Estimates, from a fitted model

# ML-estimated band gap [eV]; ML-estimated Debye temperature θ_D [K]; ML-estimated atomic volume [Å³]; ML-estimated highest phonon frequency [cm⁻¹]; ML-estimated total thermal conductivity [W/(cm K)]
ScTlS6 (P2_1/c, no. 14) 1.78, 218, 23, 482, 0.0112
YbAs0.12Sb1.88S4 1.18, 214, 24, 349, 0.0087
AuLiCl4 2.27, 149, 24, 434, 0.0117
LiCdP0.96C0.04 1.30, 356, 18.5, 345, 0.0437
Zn2VP3 1.01, 371, 18.5, 435, 0.078
MoGdN3 1.39, 407, 12.8, 879, 0.065
Cs0.04K0.96InSe2 2.63, 179, 30, 229, 0.0137
NaNdSe2O8 4.72, 351, 13.6, 908, 0.0211
Ta1.85Nb0.15CoO6 3.10, 471, 11.4, 890, 0.0297
SnSe0.05S0.95 1.10, 222, 25, 276, 0.0119
InGdSr2Se5 2.26, 212, 28, 239, 0.0083
Na0.75Rb2.25AlF6 10.44, 352, 14.9, 577, 0.0176
MoPdN2Cl4O11 2.41, 193, 16.9, 1700, 0.0165
CuGeInS4 2.22, 269, 22, 389, 0.0209
Ga2K2GeSe6 2.31, 182, 28, 322, 0.0086
Au2BiKS6 1.58, 169, 25, 400, 0.0087